Output of a DFT surrogate for real and hypothetical materials

Within ML-r²SCAN, Sr6HoAl(BO3)6 (space group R-3) is found to have a ν of the strongest IR band of 1232 cm-1.